Estimated by a model fitted to DFT

At the surrogate r²SCAN+rVV10 level, TmAu(111) on a MgTiO₃(0001) substrate (remark: this method failed a lab check: work of separation) shows an interfacial work of separation of 2.23 J m-2. At the surrogate r²SCAN+rVV10 level, I4/mcm Nb5Ge3(110) on P63/mmc InSe(0001) (remark: this method failed a lab check: work of separation) shows an interfacial work of separation of 1.82 J m-2. At the surrogate r²SCAN+rVV10 level, Hf(0001) on BaO-ended BaTiO3(001) (cubic perovskite structure) (remark: this method failed a lab check: a work of adhesion's change between two substrates) shows an interfacial work of separation of 1.41 J m-2. At the surrogate r²SCAN+rVV10 level, Pt₂Si(100) on a KYS₂(10-14) substrate (remark: this method failed a lab check: work of separation) shows an interfacial work of separation of 0.96 J m-2. According to surrogate r²SCAN+rVV10, C2/c Cu6Sn5(100) on P-3m1 ZrTe2(0001) has an interfacial work of separation of 0.54 J m-2. At the surrogate r²SCAN+rVV10 level, Fm-3m HfB12(100) on Fm-3m Al(100) shows an interfacial work of separation of 2.98 J m-2. According to surrogate r²SCAN+rVV10, Sr₂PdO₃(001) on a NaYS₂(0001) substrate has an interfacial work of separation of 0.76 J m-2. According to surrogate r²SCAN+rVV10, Pt₂Ge(10-11) on a CaI₂(0001) substrate (remark: this method failed a lab check: work of separation) has an interfacial work of separation of 0.45 J m-2. At the surrogate r²SCAN+rVV10 level, Fm-3m Ir2P(100) on Pnma SrSnO3(010) (remark: this method failed a lab check: work of separation) shows an interfacial work of separation of 2.96 J m-2. According to surrogate r²SCAN+rVV10, NbC(100) on an In(001) substrate has an interfacial work of separation of 1.4 J m-2. At the surrogate r²SCAN+rVV10 level, TaN(11-20) [P-6m2] on a Fe(100) substrate shows an interfacial work of separation of 4.3 J m-2. At the surrogate r²SCAN+rVV10 level, Pm-3m Ti3InN(100) on P-3m1 Li2CeP2(10-11) (remark: this method failed a lab check: work of separation) shows an interfacial work of separation of 1.95 J m-2.